Rough figures, taken from calculations and perturbed at random

1. 2H-MoS2, Nb_Mo-V_Mo complex: approximate HSE06 binding energy (positive if they attract) (Nb_Mo(-1) + v_Mo(0) → Nb_Mo–v_Mo(-1)) 0.77 eV